Na$_{3}$Ca$_{3}$La$_{5}$O$_{12}$ (Pm) was studied in ML-DFT-HSE06 (remark: without LO-TO splitting), where its highest phonon wavenumber at q = 0 (without LO–TO splitting) equals 557 1/cm.